Estimated by a model fitted to DFT

{"compound": "La3TaO7(001) covered by RbLaO2(10-14)", "method": "estimated r2SCAN+rVV10", "work of separation [J/m²]": 1.31}
{"compound": "CaF2(110) covered by MnF2(110)", "method": "estimated r2SCAN+rVV10", "work of separation [J/m²]": 0.69}
{"compound": "Ca(001)/GaN(11−20)", "method": "estimated r2SCAN+rVV10", "remark": "this method failed its lab check", "work of separation [J/m²]": 1.98}
{"compound": "cubic CuI(110) covered by YPt3(100)", "method": "estimated r2SCAN+rVV10", "remark": "this method failed a lab check: work of separation", "work of separation [J/m²]": 1.54}
{"compound": "Ba(110)/LaScO3(001)", "method": "estimated r2SCAN+rVV10", "remark": "this method failed a lab check: a work of adhesion's change between two substrates", "work of separation [J/m²]": 0.8}
{"compound": "I4/mmm MoSi2(001) on P-3m1 SiTe2(0001)", "method": "estimated r2SCAN+rVV10", "work of separation [J/m²]": 1.08}
{"compound": "CoAl(110) covered by Mo2C(101)", "method": "estimated r2SCAN+rVV10", "work of separation [J/m²]": 3.77}
{"compound": "Ru(0001)/ScPO4(100)", "method": "estimated r2SCAN+rVV10", "remark": "this method failed a lab check: a work of adhesion's change between two substrates", "work of separation [J/m²]": 0.85}
{"compound": "OsSi(110) covered by SiC2N4(110)", "method": "estimated r2SCAN+rVV10", "work of separation [J/m²]": 1.12}
{"compound": "TiTc(111) covered by Al(100)", "method": "estimated r2SCAN+rVV10", "work of separation [J/m²]": 4.88}
{"compound": "Im-3m Mo(110) on P63/mmc Nb2AlC(10-10)", "method": "estimated r2SCAN+rVV10", "work of separation [J/m²]": 3.33}
{"compound": "Cu3Au(111)/Mo2N(001)", "method": "estimated r2SCAN+rVV10", "remark": "this method has passed no lab check, and failed one on pairs that react", "work of separation [J/m²]": 2.94}